These calculated values have been blurred a little, so none is exact

According to approximate HSE06, a nearest-neighbor pair of an extra, interstitial fluorine atom and a zinc atom occupying a gallium site in wurtzite GaN (remark: Zn_Ga–F_i can rearrange into a lower defect; F_i can rearrange into a lower defect) has a binding energy (positive if they attract) (Fermi level at the conduction band's bottom) of -0.28 eV.

According to approximate HSE06, calcium replacing an aluminum atom beside calcium replacing an aluminum atom in corundum (Al2O3) (remark: the host may rearrange around Ca_Al–Ca_Al(+2)) has a binding energy when E_F lies at the valence band's top of 0.26 eV.